Output of a DFT surrogate (not simulated directly)

With ML-r²SCAN with HSE06's shift, we obtain for a-Se-Ge-Te (36 at.% Ge and 16 at.% Te, balance Se) (remark: a learned potential made the glass; this method failed a lab check) a predicted Eg (Tauc) of 1.02 eV.
With ML-r²SCAN with HSE06's shift, we obtain for amorphous tin hafnium scandium indium oxide (Sn0.5Hf0.24Sc0.21In0.05O1.87) (remark: a learned potential made the glass; this method failed a lab check) a predicted Eg (Tauc) of 3.54 eV.
Calculations on amorphous hafnium magnesium aluminum oxide (Hf0.59Mg0.3Al0.11O1.645) with ML-r²SCAN with HSE06's shift (remark: a learned potential made the glass; this method failed a lab check) yield a predicted Eg (Tauc) of 5.62 eV.
Calculations on amorphous Nb39Al37Hf15Si9 oxide with ML-r²SCAN with HSE06's shift (remark: a learned potential made the glass; this method failed a lab check) yield a predicted Eg (Tauc) of 4.42 eV.
With ML-r²SCAN with HSE06's shift, we obtain for a-Ge-Se-W (37 at.% Se and 26 at.% W, balance Ge) (remark: a learned potential made the glass; this method failed a lab check) a predicted Eg (Tauc) of 1.50 eV.
Calculations on amorphous Nb27Hf25Si25Ti23 oxide with ML-r²SCAN with HSE06's shift (remark: a learned potential made the glass; this method failed a lab check) yield a predicted Eg (Tauc) of 4.35 eV.
Calculations on a-Si-K-O (cation ratio Si:K = 91:9) with ML-r²SCAN with HSE06's shift (remark: a learned potential made the glass; this method failed a lab check) yield a predicted Eg (Tauc) of 7.41 eV.
Calculations on amorphous Ti24P15Se61 with ML-r²SCAN with HSE06's shift (remark: a learned potential made the glass; this method failed a lab check) yield a predicted Eg (Tauc) of 1.55 eV.
With ML-r²SCAN with HSE06's shift, we obtain for amorphous niobium strontium hafnium oxide (Nb0.65Sr0.3Hf0.05O2.025) (remark: a learned potential made the glass; this method failed a lab check) a predicted Eg (Tauc) of 4.47 eV.
With ML-r²SCAN with HSE06's shift, we obtain for a-Se-Si (43 at.% Si, balance Se) (remark: a learned potential made the glass; this method failed a lab check) a predicted Eg (Tauc) of 2.27 eV.
Calculations on a-Se-Sb-Ge (26 at.% Sb and 19 at.% Ge, balance Se) with ML-r²SCAN with HSE06's shift (remark: a learned potential made the glass; this method failed a lab check) yield a predicted Eg (Tauc) of 1.12 eV.
Calculations on a-Se-As-Ba (28 at.% As and 25 at.% Ba, balance Se) with ML-r²SCAN with HSE06's shift (remark: a learned potential made the glass; this method failed a lab check) yield a predicted Eg (Tauc) of 1.90 eV.
Calculations on amorphous Ti oxynitride with 32% N with ML-r²SCAN with HSE06's shift (remark: a learned potential made the glass; this method failed a lab check) yield a predicted Eg (Tauc) of 3.06 eV.
With ML-r²SCAN with HSE06's shift, we obtain for amorphous germanium hafnium zirconium lutetium oxide (Ge0.44Hf0.27Zr0.15Lu0.14O1.93) (remark: a learned potential made the glass; this method failed a lab check) a predicted Eg (Tauc) of 5.07 eV.
Calculations on a-Al-Se-Te (32 at.% Se and 23 at.% Te, balance Al) with ML-r²SCAN with HSE06's shift (remark: a learned potential made the glass; this method failed a lab check) yield a predicted Eg (Tauc) of 2.01 eV.
Calculations on amorphous Sn81In19 oxide with ML-r²SCAN with HSE06's shift (remark: a learned potential made the glass; this method failed a lab check) yield a predicted Eg (Tauc) of 2.13 eV.
Calculations on amorphous tantalum aluminum zirconium oxide (Ta0.59Al0.35Zr0.06O2.12) with ML-r²SCAN with HSE06's shift (remark: a learned potential made the glass; this method failed a lab check) yield a predicted Eg (Tauc) of 4.83 eV.
Calculations on amorphous yttrium tantalum oxide (Y0.7Ta0.3O1.8) with ML-r²SCAN with HSE06's shift (remark: a learned potential made the glass; this method failed a lab check) yield a predicted Eg (Tauc) of 5.10 eV.
With ML-r²SCAN with HSE06's shift, we obtain for amorphous silicon lanthanum boron oxide (Si0.61La0.25B0.14O1.805) (remark: a learned potential made the glass; this method failed a lab check) a predicted Eg (Tauc) of 6.58 eV.
With ML-r²SCAN with HSE06's shift, we obtain for amorphous tellurium aluminum silicon oxide (Te0.41Al0.34Si0.25O1.83) (remark: a learned potential made the glass; this method failed a lab check) a predicted Eg (Tauc) of 4.03 eV.
Calculations on amorphous Ga84Sr16 oxynitride with 40% N with ML-r²SCAN with HSE06's shift (remark: a learned potential made the glass; this method failed a lab check) yield a predicted Eg (Tauc) of 2.86 eV.
Calculations on a-Sc33.7Si10.6O23.4N32.3 with ML-r²SCAN with HSE06's shift (remark: a learned potential made the glass; this method failed a lab check) yield a predicted Eg (Tauc) of 3.54 eV.
With ML-r²SCAN with HSE06's shift, we obtain for a-(Si0.64Ti0.22Hf0.14)O2 (remark: a learned potential made the glass; this method failed a lab check) a predicted Eg (Tauc) of 4.70 eV.
With ML-r²SCAN with HSE06's shift, we obtain for amorphous silicon boron aluminum oxide (Si0.44B0.38Al0.18O1.72) (remark: a learned potential made the glass; this method failed a lab check) a predicted Eg (Tauc) of 7.43 eV.